Estimates, from a fitted model

For each compound: ML-estimated energy gap [electron volts]; ML-estimated formation enthalpy per atom [eV atom⁻¹]
GaN₀.₈O₀.₂ is 3.22, -1.0
CuCo₀.₃Ni₀.₇O₂ is 1.67, -1.0
BaSiAg2S4 is 2.40, -1.1
TbMg₂H₇Pd is 1.40, -0.45
Mn₀.₁₅Zn₀.₈₅GeP₂ is 1.58, -0.26
Al0.97Ga0.03N is 5.98, -1.6
Mn₄Sb₂I₃ is 1.73, -0.43
Ag₃As₀.₇Sb₀.₃S₃ is 1.98, -0.17
HgPAgS₄ is 2.45, -0.31
K0.18Rb1.82TeBr6 is 2.05, -1.2
Br0.3Cl5.7H8N2Pt is 2.55, -0.60
BaTi0.99Ge0.01O3 is 3.23, -3.4
Os₀.₉₇Ru₀.₀₃O₂ is 0.69, -1.0
BaMg₁.₉₄Zn₀.₀₆Sb₂ is 1.09, -0.9
CsSc(SO₃)₂ is 5.46, -2.2
In₂Se₂.₈Te₀.₂ is 1.59, -0.61
La₀.₉Sm₀.₁SnF₇ is 7.26, -3.5
H₆PtCl₆O₂₀ is 3.48, -0.28
BeAg₂GeO₄ is 2.54, -1.5
Cd0.86Hg0.14S is 1.96, -0.69
K2Hg3Te4 is 1.48, -0.54
NaICl₄ is 2.49, -0.9
Dy₄Te₃SSe₃ is 0.97, -1.8
Rb₃Mo₂F₉ is 4.03, -2.9